Formula  Symmetry  Method  Result
Sr4IrSn8  Pmm2  ML-r²SCAN  least unscreened plasma energy over polarisations 1.5 eV
C12H8WN8  P21  ML-r2SCAN+rVV10  elastic constant (C13) 12 GPa
Hf2Zn2Al  P4/mbm  ML-r²SCAN  Young's modulus 182 GPa
Ti3Cr2Fe5Ni30  Cm  ML-r²SCAN  log moment slope with log volume 0.8
Cmce Ga(111) on R-3 ZnPdF6(0001)  -  ML-r2SCAN+rVV10  shortest distance across 1.8 Å
BaNiAgSb2  I-4m2  ML-r2SCAN+rVV10  states at Fermi level with spin-orbit coupling 0.34 per eV per atom
InGeTe3  P-31m  ML-r2SCAN with spin–orbit coupling  r2SCAN gap with the coupling 0.5 eV
Ca(BF4)2  P42/m  ML-r²SCAN  mean phonon frequency 448 cm-1